# Learned estimates of DFT results for real and hypothetical materials

Formula  Space group  System  Theory  Change in total magnetic moment [μB]
NaMgZnBeScSe5  Pm  neutral Se vacancy, Se-rich  ML-DFT (r2SCAN)  0.0
Ag2V3TeSe6  Pm  neutral Te vacancy, Te-rich  ML-DFT (r2SCAN)  0.2